ML-r²SCAN shifted to the HSE06 gap gives KNb(AsO4)2 [C2/c] an energy at which direct absorption first reaches 1 per micrometre of 4.7 eV.
ML-r²SCAN predicts that Hf2Ga2BAs [Amm2] has an average volume per atom of 16 Å³/atom.
ML-r²SCAN+rVV10 predicts that C12H13NO8 [P-1] has a predicted V(dE_g/dV) of 1.3 eV.
ML-r²SCAN gives HGe4 [P3121] a mass per unit volume of 4.9 g cm⁻³.